Surrogate-model predictions

ML-r²SCAN+rVV10 run on bcc Na(110)/cubic MgAl2O4(110) stack (remark: this method failed a lab check: work of separation) finished: work of separation = 0.98 J m-2
ML-r²SCAN+rVV10 run on monoclinic Ta2Se3(10-1)/cubic Mo3Ga(110) stack finished: work of separation = 2.15 J m-2
ML-r²SCAN+rVV10 run on tetragonal NbPd3(112)/hexagonal MoS2(0001) stack (remark: this method failed a lab check: work of separation) finished: work of separation = 1.19 J m-2
ML-r²SCAN+rVV10 run on tetragonal Cu2WS4(001)/orthorhombic Bi2TeO5(100) stack finished: work of separation = 0.27 J m-2
ML-r²SCAN+rVV10 run on RuAl(110)–CoSi(110) interface (remark: this method has passed no lab check, and failed one on pairs that react) finished: work of separation = 3.79 J m-2
ML-r²SCAN+rVV10 run on Pnma Nb2C(100) on P63/mmc Ru(10-11) finished: work of separation = 4.42 J m-2
ML-r²SCAN+rVV10 run on orthorhombic CrB(111)/delafossite PtCoO2(01-12) stack finished: work of separation = 2.92 J m-2
ML-r²SCAN+rVV10 run on D0a TaNi3(010)/orthorhombic V3B4(112) stack finished: work of separation = 4.8 J m-2
ML-r²SCAN+rVV10 run on orthorhombic Rb2PtS2(011)/monoclinic BiSe2(10-1) stack finished: work of separation = 0.58 J m-2
ML-r²SCAN+rVV10 run on C15 HfMo2(100)/rhombohedral Ni3S2(10-11) stack finished: work of separation = 3.56 J m-2
ML-r²SCAN+rVV10 run on fcc Al(110)/rhombohedral RbErO2(0001) stack (remark: this method failed a lab check: work of separation) finished: work of separation = 0.28 J m-2
ML-r²SCAN+rVV10 run on Pmn21 Cu2MgSiSe4(010) on Fm-3m CaF2(111) finished: work of separation = 0.33 J m-2
ML-r²SCAN+rVV10 run on orthorhombic CaTiO3(001)/orthorhombic CaZrO3(100) stack finished: work of separation = 2.88 J m-2
ML-r²SCAN+rVV10 run on oP10-CrB4(100)/AlB2-type YSi2(10-10) stack finished: work of separation = 3.8 J m-2
ML-r²SCAN+rVV10 run on tetragonal CsAuCl3(112)/cubic BaTe(100) stack finished: work of separation = 0.21 J m-2
ML-r²SCAN+rVV10 run on Im-3m W(100) on I4/mmm La2O2Te(101) (remark: this method failed a lab check: work of separation) finished: work of separation = 1.41 J m-2